Neural-network predictions (not first-principles results)

| Formula | Method | Remark | Result |
|---|---|---|---|
| Ge₀.₈₄₃₇₅Si₀.₁₅₆₂₅/Zn₀.₄₃₇₅Mg₀.₅₆₂₅S₀.₅₆₂₅Te₀.₄₃₇₅ on a (001) Si₀.₀₆₂₅Ge₀.₉₃₇₅ substrate | ML-HSE06 with spin–orbit coupling | this method failed a lab check | barrier height for electrons going from Si₀.₁₅₆₂₅Ge₀.₈₄₃₇₅ to Zn₀.₄₃₇₅Mg₀.₅₆₂₅S₀.₅₆₂₅Te₀.₄₃₇₅ 0.36 eV |
| Ga₀.₅₆₂₅Al₀.₄₃₇₅As/Al₀.₁₈₇₅Ga₀.₈₁₂₅As₀.₁₂₅Sb₀.₈₇₅ on a (001) In₀.₇₅Al₀.₂₅As substrate | ML-HSE06 with spin–orbit coupling | this method failed a lab check | barrier height for electrons going from Al₀.₄₃₇₅Ga₀.₅₆₂₅As to Al₀.₁₈₇₅Ga₀.₈₁₂₅As₀.₁₂₅Sb₀.₈₇₅ 0.34 eV |
| AlSb₀.₅P₀.₅/ZnS on a (001) GaAs substrate | ML-HSE06 with spin–orbit coupling | this method failed a lab check | barrier height for electrons going from AlP₀.₅Sb₀.₅ to ZnS 0.07 eV |
| InAs/InP0.8125Sb0.1875 on GaSb(001) | ML-HSE06 with spin–orbit coupling | this method failed a lab check | barrier height for electrons going from InAs to InP₀.₈₁₂₅Sb₀.₁₈₇₅ 0.39 eV |
| Al0.125Ga0.875As0.125Sb0.875/InAs0.9375Sb0.0625 on GaSb(001) | ML-HSE06 with spin–orbit coupling | this method failed a lab check | barrier height for electrons going from Al₀.₁₂₅Ga₀.₈₇₅As₀.₁₂₅Sb₀.₈₇₅ to InAs₀.₉₃₇₅Sb₀.₀₆₂₅ -0.83 eV |
| GaSb₀.₇₅As₀.₂₅/In₀.₃₁₂₅Al₀.₁₈₇₅Ga₀.₅As₀.₄₃₇₅Sb₀.₅₆₂₅ on a (001) GaSb substrate | ML-HSE06 with spin–orbit coupling | this method failed a lab check | barrier height for electrons going from GaAs₀.₂₅Sb₀.₇₅ to In₀.₃₁₂₅Al₀.₁₈₇₅Ga₀.₅As₀.₄₃₇₅Sb₀.₅₆₂₅ 0.03 eV |
| In0.5625Ga0.4375As/AlAs0.375Sb0.625 on GaAs(001) | ML-HSE06 with spin–orbit coupling | this method failed a lab check | barrier height for electrons going from In₀.₅₆₂₅Ga₀.₄₃₇₅As to AlAs₀.₃₇₅Sb₀.₆₂₅ 0.44 eV |
| In₀.₉₃₇₅Al₀.₀₆₂₅As₀.₁₈₇₅P₀.₈₁₂₅/Zn₀.₅₆₂₅Cd₀.₃₁₂₅Mg₀.₁₂₅S₀.₃₁₂₅Se₀.₄₃₇₅Te₀.₂₅ on a (001) In₀.₇₅Al₀.₂₅As substrate | ML-HSE06 with spin–orbit coupling | this method failed a lab check | barrier height for electrons going from In₀.₉₃₇₅Al₀.₀₆₂₅As₀.₁₈₇₅P₀.₈₁₂₅ to Zn₀.₅₆₂₅Cd₀.₃₁₂₅Mg₀.₁₂₅S₀.₃₁₂₅Se₀.₄₃₇₅Te₀.₂₅ 0.24 eV |
| Ga₀.₁₈₇₅In₀.₈₁₂₅As/Al₀.₁₂₅Ga₀.₈₇₅As₀.₈₇₅Sb₀.₁₂₅ on a (001) GaAs₀.₆₈₇₅Sb₀.₃₁₂₅ substrate | ML-HSE06 with spin–orbit coupling | this method failed a lab check | barrier height for electrons going from In₀.₈₁₂₅Ga₀.₁₈₇₅As to Al₀.₁₂₅Ga₀.₈₇₅As₀.₈₇₅Sb₀.₁₂₅ 0.52 eV |
| AlAs/Ga₀.₄₃₇₅Al₀.₅₆₂₅As on a (001) Si substrate | ML-HSE06 with spin–orbit coupling | this method failed a lab check | barrier height for electrons going from AlAs to Al₀.₅₆₂₅Ga₀.₄₃₇₅As 0.26 eV |
| Ga₀.₅₆₂₅Al₀.₄₃₇₅As/Al₀.₆₈₇₅In₀.₃₁₂₅As on a (001) Si₀.₇₅Ge₀.₂₅ substrate | ML-HSE06 with spin–orbit coupling | this method failed a lab check | barrier height for electrons going from Al₀.₄₃₇₅Ga₀.₅₆₂₅As to In₀.₃₁₂₅Al₀.₆₈₇₅As -0.20 eV |
| Ga₀.₅Al₀.₅Sb/Mg₀.₆₂₅Zn₀.₃₇₅Se on a (110) GaSb substrate | ML-HSE06 with spin–orbit coupling | this method failed a lab check | barrier height for electrons going from Al₀.₅Ga₀.₅Sb to Zn₀.₃₇₅Mg₀.₆₂₅Se -0.55 eV |
| In0.25Al0.75Sb/InAs on GaSb(001) | ML-HSE06 with spin–orbit coupling | this method failed a lab check | barrier height for electrons going from In₀.₂₅Al₀.₇₅Sb to InAs -1.40 eV |
| Ga₀.₄₃₇₅Al₀.₅₆₂₅P/Ga₀.₈₁₂₅In₀.₁₈₇₅Sb on a (001) GaSb substrate | ML-HSE06 with spin–orbit coupling | this method failed a lab check | barrier height for electrons going from Al₀.₅₆₂₅Ga₀.₄₃₇₅P to In₀.₁₈₇₅Ga₀.₈₁₂₅Sb 0.44 eV |
| Si0.09375Ge0.90625/Si0.4375Ge0.5625 on AlAs(110) | ML-HSE06 with spin–orbit coupling | this method failed a lab check | barrier height for electrons going from Si₀.₀₉₃₇₅Ge₀.₉₀₆₂₅ to Si₀.₄₃₇₅Ge₀.₅₆₂₅ -0.10 eV |
| Al₀.₁₂₅In₀.₈₇₅P/Al₀.₆₈₇₅Ga₀.₃₁₂₅P₀.₂₅Sb₀.₇₅ on a (001) In₀.₀₆₂₅Al₀.₉₃₇₅P substrate | ML-HSE06 with spin–orbit coupling | this method failed a lab check | barrier height for electrons going from In₀.₈₇₅Al₀.₁₂₅P to Al₀.₆₈₇₅Ga₀.₃₁₂₅P₀.₂₅Sb₀.₇₅ -0.18 eV |